Approximate values from a learned model:

At the ML-r²SCAN+rVV10 level, Cu3Au (111) deposited on rock salt-type TiC (001) (remark: this method failed a lab check) shows an interfacial work of separation of 2.29 J/m2.
At the ML-r²SCAN+rVV10 level, Pd (001) deposited on CrB-type TaB (101) (remark: this method failed a lab check) shows an interfacial work of separation of 4.56 J/m2.
At the ML-r²SCAN+rVV10 level, V (110) deposited on calcium hexaboride-type YB6 (111) (remark: this method failed a lab check) shows an interfacial work of separation of 3.82 J/m2.
According to ML-r²SCAN+rVV10, Rh(111) on C(111) (diamond structure) (remark: this method failed a lab check) has an interfacial work of separation of 2.62 J/m2.
According to ML-r²SCAN+rVV10, Mo(110) on B-ended ScB2(11−21) (aluminium diboride structure) (remark: this method failed a lab check) has an interfacial work of separation of 5.24 J/m2.
At the ML-r²SCAN+rVV10 level, AgMg (110) deposited on Ti-terminated aluminium diboride-type TiB2 (0001) (remark: this method failed a lab check) shows an interfacial work of separation of 3.14 J/m2.
At the ML-r²SCAN+rVV10 level, Cd(0001) on Sc2Si2O7(110) (thortveitite structure) (remark: this method failed a lab check) shows an interfacial work of separation of 0.43 J/m2.
According to ML-r²SCAN+rVV10, Li (110) deposited on rutile-type MgF2 (101) (remark: this method failed a lab check) has an interfacial work of separation of 0.67 J/m2.
At the ML-r²SCAN+rVV10 level, Co (0001) deposited on B-terminated aluminium diboride-type NbB2 (0001) (remark: this method failed a lab check) shows an interfacial work of separation of 4.35 J/m2.
At the ML-r²SCAN+rVV10 level, Ni(111) on PbWO4(001) (scheelite structure) (remark: this method failed a lab check) shows an interfacial work of separation of 0.93 J/m2.
At the ML-r²SCAN+rVV10 level, Rh (001) deposited on Al-terminated 211 MAX-type Ti2AlN (0001) (remark: this method failed a lab check) shows an interfacial work of separation of 5.47 J/m2.
At the ML-r²SCAN+rVV10 level, Pd (111) deposited on cubic perovskite-type SrVO3 (110) (remark: this method failed a lab check) shows an interfacial work of separation of 1.25 J/m2.
At the ML-r²SCAN+rVV10 level, Rh (001) deposited on MoSi-terminated A15-type Mo3Si (001) (remark: this method failed a lab check) shows an interfacial work of separation of 5.16 J/m2.
At the ML-r²SCAN+rVV10 level, Ru (0001) deposited on B-type pentoxide-type Ta2O5 (100) (remark: this method failed a lab check) shows an interfacial work of separation of 1.43 J/m2.
At the ML-r²SCAN+rVV10 level, Ru (0001) deposited on fluorite-type NiSi2 (111) (remark: this method failed a lab check) shows an interfacial work of separation of 4.06 J/m2.
According to ML-r²SCAN+rVV10, Sr (111) deposited on anti-CdI2-type Ta2C (0001) (remark: this method failed a lab check) has an interfacial work of separation of 2.08 J/m2.
At the ML-r²SCAN+rVV10 level, Pt (111) deposited on orthorhombic perovskite-type LaGaO3 (120) (remark: this method failed a lab check) shows an interfacial work of separation of 1.39 J/m2.
According to ML-r²SCAN+rVV10, In (101) deposited on fluorite-type PbF2 (110) (remark: this method failed a lab check) has an interfacial work of separation of 0.37 J/m2.
At the ML-r²SCAN+rVV10 level, TiN (001) deposited on cubic perovskite-type KMgF3 (110) (remark: this method failed a lab check) shows an interfacial work of separation of 0.63 J/m2.
At the ML-r²SCAN+rVV10 level, Ta(110) on HfGeO4(001) (scheelite structure) (remark: this method failed a lab check) shows an interfacial work of separation of 2.92 J/m2.
According to ML-r²SCAN+rVV10, Cu (111) deposited on TiO2 (001) (anatase type) (remark: this method failed a lab check) has an interfacial work of separation of 1.03 J/m2.
At the ML-r²SCAN+rVV10 level, Pt (111) deposited on N-terminated δ-MoN-type MoN (11−20) (remark: this method failed a lab check) shows an interfacial work of separation of 1.96 J/m2.
At the ML-r²SCAN+rVV10 level, Mg(0001) on AlF3(01−12) (rhombohedral trifluoride structure) (remark: this method failed a lab check) shows an interfacial work of separation of 0.57 J/m2.
According to ML-r²SCAN+rVV10, Re (0001) deposited on scheelite-type CaMoO4 (112) (remark: this method failed a lab check) has an interfacial work of separation of 1.11 J/m2.
At the ML-r²SCAN+rVV10 level, Pt3Sn (111) deposited on litharge-type SnO (001) (remark: this method failed a lab check) shows an interfacial work of separation of 1.52 J/m2.
At the ML-r²SCAN+rVV10 level, Fe (110) deposited on monazite-type LaPO4 (001) (remark: this method failed a lab check) shows an interfacial work of separation of 1.05 J/m2.
According to ML-r²SCAN+rVV10, TiAl(101) on Ca-ended CaSnO3(010) (orthorhombic perovskite structure) (remark: this method failed a lab check) has an interfacial work of separation of 1.44 J/m2.
According to ML-r²SCAN+rVV10, Ni(001) on Ta2O5(111) (B-type pentoxide structure) (remark: this method failed a lab check) has an interfacial work of separation of 1.49 J/m2.
At the ML-r²SCAN+rVV10 level, Pb (111) deposited on B-type pentoxide-type Ta2O5 (110) (remark: this method failed a lab check) shows an interfacial work of separation of 0.56 J/m2.
According to ML-r²SCAN+rVV10, Al(001) on Y2O3(110) (bixbyite structure) (remark: this method failed a lab check) has an interfacial work of separation of 1.26 J/m2.
At the ML-r²SCAN+rVV10 level, Ca (111) deposited on scheelite-type SrMoO4 (001) (remark: this method failed a lab check) shows an interfacial work of separation of 1.38 J/m2.
According to ML-r²SCAN+rVV10, Ag (111) deposited on wolframite-type InTaO4 (010) (remark: this method failed a lab check) has an interfacial work of separation of 1.00 J/m2.